Machine-learning estimates, not calculations

Formula	Functional	Work of separation [J/m²]
Zr(101̄0) (P6₃/mmc) grown on Cr₂AlC(0001) (P6₃/mmc)	ML-predicted r2SCAN+rVV10	4.42
Fe₂B(101) (I4/mcm) grown on Co(101̄0) (P6₃/mmc)	ML-predicted r2SCAN+rVV10	4.74
TiB(101) (Pnma) grown on TbTe(100) (Fm3̄m)	ML-predicted r2SCAN+rVV10	2.09
Ag₃Sn(001) (Pmmn) grown on HfN(100) (Fm3̄m)	ML-predicted r2SCAN+rVV10	1.73